| Compound | Space group | Case | Method | Remark | Result |
|---|---|---|---|---|---|
| Mg3BeSe4 | I-42m | - | ML-DFT-HSE06 | - | electronic part of the relative permittivity (ε_el) 4.57 |
| orthorhombic BaMgF4(010) covered by tetragonal Mo3B2(100) | - | - | ML-r2SCAN+rVV10 with HSE06 band edges | this method failed a lab check | electron barrier height 2.24 eV |
| LiGd2IrO6 | P21/c | (011)-oriented surface | ML-DFT-r2SCAN | - | γ_surf 1.19 J m-2 |
| LiY13As4PS7 | P4mm | - | ML-DFT-r2SCAN | - | plasma energy 4.05 eV |